Surrogate-model predictions

bulk hexagonal BN, Lu on B's site next to interstitial Fe by ML-predicted HSE06 (remark: shallow levels aren't counted) -> transition level above valence band (0/-1) 5.08 eV
molybdenite (MoS2) [P63/mmc], Be on Mo's site next to interstitial Cl by surrogate HSE06 -> reaction energy gain for Be_Mo(-2) + Cl_i(0) → Be_Mo–Cl_i(-2) 1.96 eV